Rough figures, taken from calculations and perturbed at random

We ran approximate HSE06 on a complex of a single La atom replacing Zr and a single C atom replacing O at nearest-neighbour separation in HfZrO4 (space group Pc) (an ordered alloy) (remark: the host may rearrange around C_O–La_Zr(+3); the host may rearrange around C_O(+4)) and found that its equilibrium binding energy at mid-gap is 0.95 eV. We ran approximate HSE06 on Al on Ga's site next to interstitial O in monoclinic Ga2O3 and found that its neutral binding energy is 0.68 eV. When zirconium in place of one hafnium atom next to a F_i interstitial in monoclinic HfO2 is calculated with approximate HSE06 (remark: the host may rearrange around Zr_Hf–F_i(0); Zr_Hf–F_i can rearrange into a lower defect; the host may rearrange around F_i(0); F_i can rearrange into a lower defect), the stabilization energy of the pair in Zr_Hf(0) + F_i(0) → Zr_Hf–F_i(0) is 0.59 eV. We ran approximate HSE06 on Be replacing an Al atom next to a Li atom occupying an Al site in wurtzite AlN and found that its binding energy (positive if they attract) (Fermi level at mid-gap) is -1.53 eV. When substitutional N on the Si sublattice diffusing with a Si vacancy with charge +1 in SiC (3C, unpaired electrons: 2) is calculated with approximate HSE06 (remark: In r2SCAN a form with the empty site further from the guest, or the host further rearranged, lies up to 0.4 eV below the lowest compact form; In r2SCAN the search met a form with two or more host atoms on other elements' sites, 6.0 eV under the path's top; The r2SCAN search in 128 sites also met a path whose top is at only about 4.5 eV), the migration enthalpy (in all three dimensions) is 5.49 eV. When the Zr-on-Al substitution with a single C atom replacing Al as its nearest neighbour in alpha-Al2O3 (space group R-3c) is calculated with approximate HSE06 (remark: C_Al–Zr_Al(0) has rearranged away from the named sites), the energy released by the reaction C_Al(-1) + Zr_Al(+1) → C_Al–Zr_Al(0) is 1.92 eV. We ran approximate HSE06 on the 1NN complex of the H_i defect with one As atom in place of a host N atom in wurtzite GaN (space group P63mc) and found that its defect-pair binding energy for As_N(0) + H_i(+1) → As_N–H_i(+1) is -0.12 eV. We ran approximate HSE06 on the Fe interstitial next to C substituting for Si in diamond cubic Si (space group Fd-3m) and found that its binding energy for all-neutral constituents is -0.6 eV. We ran approximate r2SCAN on interstitial Zn diffusion in ZrO2 (space group P21/c) (monoclinic, charge +2) and found that its migration barrier (within the (1 0 0) plane) is 2.15 eV. When the interstitial Ga atom with charge +1 in cubic BN is calculated with approximate HSE06, the migration barrier (in all three dimensions) is 5.34 eV. We ran approximate HSE06 on the In vacancy next to interstitial H in bixbyite In2O3 and found that its complex binding energy with E_F at the conduction band's bottom is 2.28 eV. We ran approximate HSE06 on one Se atom in place of a host As atom directly beside O at a site normally held by As in zinc-blende GaAs (remark: the host may rearrange around O_As–Se_As(0)) and found that its binding energy with pair and constituents neutral is 1.25 eV.